Crystal	Symmetry	System	Method	Result
hexagonal AgSrP	P63/mmc	(10-12)-oriented surface	ML-RPBE	DFT-RPBE adsorption energy E_ads of O 0.02 eV
Zr9Al5Fe4	P4/n	(001) surface	an ML model of the study of adsorption in HSE06+D4 (starting from r²SCAN's structures)	adsorption energy of hydrogen from HSE06 with the D4 dispersion correction -1.15 eV
trigonal Ti2ScSe6	P-31m	(2-1-12)-oriented surface	ML-RPBE	DFT-RPBE adsorption energy E_ads of H -0.07 eV
NiTe3	C2/m	(401) surface	ML-RPBE	DFT-RPBE adsorption energy E_ads of C 4.45 eV
CoCuGa2	P4/mmm	(101) surface	ML-RPBE	DFT-RPBE adsorption energy E_ads of O 0.42 eV
cubic Pt3Zn	Pm-3m	(210)-oriented surface	ML-r²SCAN	r2SCAN-calculated oxygen adsorption energy ΔE_O 1.02 eV
orthorhombic HfGa2O5	Pnma	(100)-oriented surface	an ML model of the study of adsorption in HSE06+D4 (starting from r²SCAN's structures)	adsorption energy of oxygen from HSE06 with the D4 dispersion correction 3.51 eV
rhombohedral Bi4Hg2Rh5Pd2Te2	R-3m	(0001)-oriented surface	ML-RPBE	DFT-RPBE adsorption energy E_ads of O 2.17 eV
orthorhombic CdAu2	Cmcm	(001)-oriented surface	an ML model of the study of adsorption in HSE06 (starting from r²SCAN's structures)	E_ads(H) from HSE06 0.19 eV
orthorhombic PdRu7O16	Immm	(211)-oriented surface	ML-r²SCAN	r2SCAN-calculated fluorine adsorption energy ΔE_F -0.21 eV
cubic ZrC	Fm-3m	(100)-oriented surface	an ML model of the study of adsorption in HSE06 (starting from r²SCAN's structures)	adsorption energy E_ads of CO calculated with the HSE06 hybrid functional -1.21 eV
SrSnSb2	I4/mcm	(102) surface	ML-RPBE	DFT-RPBE adsorption energy E_ads of O -0.03 eV
YbPdTh	Pnma	(101) surface	ML-RPBE	DFT-RPBE adsorption energy E_ads of H -0.67 eV
tetragonal RuTi	P4/nmm	(001)-oriented surface	an ML model of the study of adsorption in HSE06+D4 (starting from r²SCAN's structures)	adsorption energy of fluorine from HSE06 with the D4 dispersion correction -2.03 eV
tetragonal GaPt6Si	I-42m	(102)-oriented surface	ML-r²SCAN	r2SCAN-calculated hydrogen adsorption energy ΔE_H -0.71 eV
orthorhombic Cr5B4	Cmcm	(010)-oriented surface	an ML model of the study of adsorption in HSE06+D4 (starting from r²SCAN's structures)	adsorption energy of hydrogen from HSE06 with the D4 dispersion correction -0.96 eV
tetragonal SnSe	P42/m	(110)-oriented surface	an ML model of the study of adsorption in HSE06+D4 (starting from r²SCAN's structures)	HSE06-D4 adsorption energy of CO -0.22 eV
tetragonal AlHfC2	P4/mmm	(001)-oriented surface	an ML model of the study of adsorption in HSE06+D4 (starting from r²SCAN's structures)	adsorption energy of sulfur from HSE06 with the D4 dispersion correction -2.04 eV
orthorhombic Ti3AlN5	Pbam	(110)-oriented surface	ML-RPBE	ΔE_ads(CO) at the RPBE level -0.70 eV
orthorhombic Ga4RhRu3	Pmmm	(011)-oriented surface	ML-RPBE	DFT-RPBE adsorption energy E_ads of H -0.37 eV
triclinic SnLa2Rb2N4	P-1	(001)-oriented surface	an ML model of the study of adsorption in HSE06 (starting from r²SCAN's structures)	E_ads(N) from HSE06 1.18 eV
rhombohedral ScLiSeS	R3m	(21-31)-oriented surface	ML-r²SCAN	r2SCAN-calculated hydrogen adsorption energy ΔE_H 1.06 eV
USiS	I4/mmm	(001) surface	ML-RPBE	DFT-RPBE adsorption energy E_ads of C 3.85 eV
rhombohedral ZnCr	R-3m	(0001)-oriented surface	an ML model of the study of adsorption in HSE06 (starting from r²SCAN+rVV10's structures)	adsorption energy E_ads of CO calculated with the HSE06 hybrid functional -1.05 eV